Estimated by a model fitted to DFT

Calculations on Fm-3m Ag(111) on P6/mmm SrAg5(11-21) with estimated r2SCAN+rVV10 yield a work of separation per unit area of 1.91 J m⁻². With estimated r2SCAN+rVV10, we obtain for a film of NbIr(100) (P4/mmm) on MgAg(110) (Pm3̄m) a work of separation per unit area of 3.35 J m⁻². With estimated r2SCAN+rVV10, we obtain for a film of tantalum diboride (101̄2) (P6/mmm) on LiC(011) (Immm) (remark: this method failed a lab check: work of separation) a work of separation per unit area of 1.96 J m⁻². Calculations on a film of SrAs(101̄0) (P6̄2m) on cesium fluoride (100) (Fm3̄m) with estimated r2SCAN+rVV10 yield a work of separation per unit area of 0.62 J m⁻². Calculations on a film of Mn₅Ge₃(101̄0) (P6₃/mcm) on indium oxide (110) (Ia3̄) with estimated r2SCAN+rVV10 (remark: this method failed a lab check: work of separation) yield a work of separation per unit area of 1.81 J m⁻². With estimated r2SCAN+rVV10, we obtain for a film of Cr₃C(010) (Pnma) on barium fluoride (111) (Fm3̄m) (remark: this method failed a lab check: work of separation) a work of separation per unit area of 1.07 J m⁻². With estimated r2SCAN+rVV10, we obtain for a film of strontium molybdate (101) (I4₁/a) on silica(011̄1) (P3₂21) a work of separation per unit area of 0.65 J m⁻². Calculations on a film of chromium tetraboride (101) (Pnnm) on cobalt(100) (Fm3̄m) with estimated r2SCAN+rVV10 yield a work of separation per unit area of 4.29 J m⁻².